Ca3SnPd5Ru3 in Pm / ML-r²SCAN (remark: probably metallic, and in good metals electrons carry most of the heat) / minimum lattice thermal conductivity 0.709 W/m-K
ZrTi6Zn4O18 in P2_1/m / ML-r²SCAN+U / minimum lattice thermal conductivity 1.63 W/m-K
TiSbO4 in P21/c / ML-r²SCAN+U / minimum lattice thermal conductivity 1.74 W/m-K
Hf3NbSn2 in P-3m1 / ML-r²SCAN (remark: probably metallic, and in good metals electrons carry most of the heat) / minimum lattice thermal conductivity 0.643 W/m-K
CsK2Mn(PO4)2 in C2/m / ML-r²SCAN+U / minimum lattice thermal conductivity 0.96 W/m-K
ScMgCu4In2 in P4/mmm / ML-r²SCAN (remark: probably metallic, and in good metals electrons carry most of the heat) / minimum lattice thermal conductivity 0.85 W/m-K
BeCo4B4 in P4_2/n / ML-r²SCAN (remark: probably metallic, and in good metals electrons carry most of the heat) / minimum lattice thermal conductivity 2.35 W/m-K
Ba2Co4CuP3 in P-4m2 / ML-r²SCAN (remark: probably metallic, and in good metals electrons carry most of the heat) / minimum lattice thermal conductivity 0.84 W/m-K
InAlSeTe2 in Cmc2_1 / ML-r²SCAN+rVV10 / minimum lattice thermal conductivity 0.365 W/m-K
Cd2ZrGeAs4 in Pmn2_1 / ML-r²SCAN / minimum lattice thermal conductivity 0.532 W/m-K
LaRu3Si2 in P6/mmm / ML-r²SCAN (remark: probably metallic, and in good metals electrons carry most of the heat) / minimum lattice thermal conductivity 1.09 W/m-K
Sr3Sc4Al6In2Pt2Rh6 in P3m1 / ML-r²SCAN (remark: probably metallic, and in good metals electrons carry most of the heat) / minimum lattice thermal conductivity 0.679 W/m-K
Ba3CoGa in C2/m / ML-r²SCAN (remark: probably metallic, and in good metals electrons carry most of the heat) / minimum lattice thermal conductivity 0.216 W/m-K
Na2BiUO6 in P2_1/c / ML-r²SCAN / minimum lattice thermal conductivity 0.96 W/m-K
LiNiPdMg in Pmmm / ML-r²SCAN (remark: probably metallic, and in good metals electrons carry most of the heat) / minimum lattice thermal conductivity 1.03 W/m-K
SnSbF7 in P-1 / ML-r²SCAN / minimum lattice thermal conductivity 0.601 W/m-K
CdIr2Se4 in P-3m1 / ML-r²SCAN / minimum lattice thermal conductivity 0.485 W/m-K
AgPtSe4 in P2/c / ML-r²SCAN (remark: probably metallic, and in good metals electrons carry most of the heat) / minimum lattice thermal conductivity 0.442 W/m-K
ScNb6Sn in Pm-3 / ML-r²SCAN (remark: probably metallic, and in good metals electrons carry most of the heat) / minimum lattice thermal conductivity 0.819 W/m-K
BaMn2IrO7 in P312 / ML-r²SCAN+U / minimum lattice thermal conductivity 1.01 W/m-K
Ca4RhPt2 in R-3m / ML-r²SCAN (remark: probably metallic, and in good metals electrons carry most of the heat) / minimum lattice thermal conductivity 0.523 W/m-K
Sc11Ga2NiPt9Rh in R-3m / ML-r²SCAN (remark: probably metallic, and in good metals electrons carry most of the heat) / minimum lattice thermal conductivity 0.680 W/m-K
ordered LaIrIn1.5Ga0.5 in Cm / ML-r²SCAN (remark: probably metallic, and in good metals electrons carry most of the heat) / minimum lattice thermal conductivity 0.487 W/m-K
Y2CuAl2 in C2/m / ML-r²SCAN (remark: probably metallic, and in good metals electrons carry most of the heat) / minimum lattice thermal conductivity 0.822 W/m-K